formula, symmetry, case, functional, remark, result
BaSr2O3, "P-3m1, No. 164", "potassium substitutional on barium, under the most favorable growth conditions for the defect", ML-r2SCAN with HSE06 band edges, further charges may be stable, formation energy (EF = Eg/2) -0.87 eV
SiC, P63mc, "interstitial Li, in the growth that favours it most", ML-r2SCAN with HSE06 band edges, further charges may be stable, formation energy (EF = Eg/2) 1.35 eV
HgBr2 bilayer, -, -, ML-r2SCAN+rVV10, this method failed a lab check, interlayer separation energy 0.234 J/m^2
bismuth, "R-3m, No. 166", ruthenium dissolved at low concentration, ML-r2SCAN+rVV10, -, dissolution energy from the elemental solute 2.42 eV
Os(10-10)–monolayer GeS interface, -, -, ML-r2SCAN+rVV10, -, unrelaxed work of adhesion 3.54 J/m^2
KLaTi2Nb6P6O36, P3m1, -, ML-r2SCAN, without LO-TO splitting, highest Γ-point phonon frequency 1197 cm⁻¹
tetragonal CoPt(001) covered by tetragonal TaO2(110), -, -, ML-r2SCAN+rVV10, this method failed a lab check, work of interfacial separation 2.32 J/m^2
amorphous 54.6B2O3-31.9ZrO2-13.4Al2O3 (mol%), -, -, ML-r2SCAN, a learned potential made the glass, static dielectric constant ε0 7.05
Sr2CoTeO6(121) surface, "I4/m, No. 87", -, ML-r2SCAN+U, -, surface energy γ 1.21 J/m^2
amorphous 31.2La2O3-58.2SiO2-10.6Ta2O5 (mol%), -, -, ML-r2SCAN, a learned potential made the glass, per-atom formation energy -3.32 eV per atom
1T-TaS2–monolayer Bi2Se3 interface, -, -, ML-r2SCAN+rVV10 with HSE06 band edges, this method failed a lab check, Schottky barrier Φn -0.20 eV
α-CaF2(111) covered by tetragonal Pt2Si(100), -, -, ML-r2SCAN+rVV10, this method failed a lab check, work of interfacial separation 0.47 J/m^2
CuBi6P3Pd18, P4/nmm, -, ML-r2SCAN, -, ρ(300 K) 44.3 micro-ohm cm
AlZn(10-11) surface, "P6_3/mmc, No. 194", -, an ML model of the study of adsorption in HSE06+D4 (starting from r2SCAN's structures), -, energy of adsorption of hydrogen from D4-corrected HSE06 -0.01 eV
CdGaSbTe, R3m, -, ML-HSE06, without LO-TO splitting, highest Γ-point phonon frequency 211 cm⁻¹
Sc6Zn4Ni10Sn3Ir, P21/m, -, ML-r2SCAN, -, Drude plasma frequency 2.75 eV